Approximate values: calculated results with some random noise added.

Using approximate r²SCAN+rVV10 with HSE06 band edges, we find that the hole barrier for Pm-3m PdCu3(100) on I4/mcm Ba3SiO5(001) (remark: this method failed a lab check: a barrier's change between two metals on one substrate) is 1.8 eV.
Estimated conduction offset (film less substrate) for orthorhombic GeS (100) on top of cubic BP (100) (approximate r²SCAN+rVV10 with HSE06 band edges): -0.2 eV.
The approximate DFT (r2SCAN) prediction for the top of the highest hop in which the guest moves of diffusion of Ru-site Mo via Ru vacancies in Ru is about 1.67 eV.
The approximate PBE0 number for the transition level above valence band (+1/0) of a H interstitial defect complexed with O-site N in ZnO is -0.17 eV.
The table lists the approximate r²SCAN (VASP, on a learned potential's structure, cutoff ev: 450, mesh ang: 32, semicore: True) segregation energy per defect for the rhodium Σ11(113) boundary hosting oxygen in interstitial void no. 1 as -0.7 eV.
Estimated energy relative to the main interface site (in place of Si, in the second atomic layer of Si0.25Ge0.75) for the Ge/Si0.25Ge0.75(001) heterojunction with an interfacial Ge or Si atom replaced by S (2D concentration of 1.59×10¹⁴ atoms per cm²) (remark: the alloy is an ordered stand-in) (approximate DFT (r2SCAN)): 0.1 eV.
This section concerns a H interstitial defect complexed with a substitutional Pt dopant in Si, whose binding energy (positive if they attract) (between neutral defects) in approximate hybrid DFT (HSE06) is 1.9 eV.
The approximate r²SCAN+rVV10 value of the work of separation for P42/mnm CoGa3(111) on P-31c Ti6O(0001) is 3.4 J/m².
Based on approximate hybrid DFT (HSE06), the transition level below conduction band (+1/-3) for O-site N complexed with O-site C in monoclinic HfO2 (P2_1/c, No. 14) (remark: a level of C_O–N_O may be missing) is estimated at about 2.17 eV.
Note on In0.3125Ga0.6875As0.8125Sb0.1875/AlAs0.5625Sb0.4375 on InP(001): hole barrier from the first layer into the second with approximate HSE06 with spin–orbit coupling is 0.27 eV.
For a system consisting of O-site N in ferroelectric orthorhombic HfO2, the approximate DFT (r2SCAN) transition level above valence band (0/-1) is about 1.5 eV.
System: Au diffusing interstitially in β-Si3N4 (P6_3/m, No. 176, 1+ charge state); functional: approximate DFT (r2SCAN); migration barrier (along [0 0 1]): 0.26 eV.
Within approximate DFT (r2SCAN), the free energy of segregation to grain boundaries for Cl-doped Ir at 550 K comes to -2.1 eV.
Question: For Ba on Hf's site next to Sc on Hf's site in monoclinic HfO2 (P21/c) (remark: the host may rearrange around Ba_Hf–Sc_Hf(-1)), what is the transition level below conduction band (-1/-3) in approximate hybrid DFT (HSE06)? Answer: about 3.60 eV.
